Note: every value here is a machine-learned estimate of the named method's result; none was calculated or measured. Some random noise has been added.

Modelling a defect pair in 1L MoSe2 with the S_Se substitutional defect next to the Mn adatom with ML-predicted HSE06, one finds that the binding energy (drop in energy from two distant neutral defects to one neutral pair) is -0.22 eV.
Checked the ML-predicted HSE06 binding energy (isolated defects minus complex) for neutral pair from neutral constituents for an O atom occupying a N lattice site adjacent to a Sb atom occupying a Si lattice site in beta-Si₃N₄ and got 1.0 eV.
ML-predicted HSE06 predicts the binding energy (neutral defects, positive if bound) for Zn in an interstitial position complexed with a Te dopant on a F site in cubic calcium fluoride to be 5.4 eV.
In ML-predicted HSE06, the E_b (neutral defects, positive if bound) associated with a complex of the Zr self-interstitial and Ca at the Hf position (Zr_i–Ca_Hf) in HZO (HfZrO4) (No. 7, an ordered alloy) is 6.8 eV.
Note on a Zn interstitial complexed with a substitutional Nb atom in germanium: binding energy (positive if they attract) (between neutral defects) with ML-predicted HSE06 is 1.1 eV.
[ML-predicted HSE06] The E_bind for neutral pair from neutral constituents (positive means attraction) for Zr_Si-Na_Si in zinc-blende Si0.5Ge0.5 (an ordered alloy) is 2.4 eV.
Based on ML-predicted r2SCAN+rVV10, the work of separation after relaxation for Mo(110) bonded to Pd2Si(10-11) with 3.5 atoms/nm² of F in between (remark: this method has passed no lab check, and failed one on pairs that react) is estimated at 2.4 J m-2.
The ML-predicted r2SCAN+rVV10 film-substrate work of separation (including relaxation, with the impurity remaining on the surface where it is more stable) for an interface holding N at 4.5 atoms per nm² between AgMg(110) and Mg-terminated MgB2(0001) (remark: this method has passed no lab check, and failed one on pairs that react) is 2.9 J m-2.
The value we adopt for the ML-predicted r²SCAN impurity-modified work of separation of the W(110)/TiC(110) interface with 3.2 atoms of F per square nanometre (remark: not checked against measurements) is 2.96 J m-2.
In the ML-predicted r²SCAN description of Ga substituting for Si in the interfacial region of ScAl3/SiGe(001) (remark: an idealized interface), the solute segregation energy (energy with the dopant at its preferred interface site less that with it in the semiconductor) is -0.3 eV.
Note that the ML-predicted HSE06 association energy for neutral pair from neutral constituents (energy cost of separating the pair) for an Au interstitial defect neighboring an O monovacancy in alpha-alumina is 8.5 eV.
The value we adopt for the ML-predicted r2SCAN+rVV10 relaxed interfacial work of separation of Au(111) bonded to BeO(11-20) with 13.8 C atoms per square nanometre in between (remark: this method failed a lab check: a work of adhesion's change between two substrates) is about 0.4 J m-2.
Within ML-predicted r²SCAN, the solute segregation energy (energy with the dopant at its preferred interface site less that with it in the semiconductor) for Se occupying one Si site at the interface of Si(111) with an overlayer of Ru (remark: an idealized interface) comes to -1.8 eV.
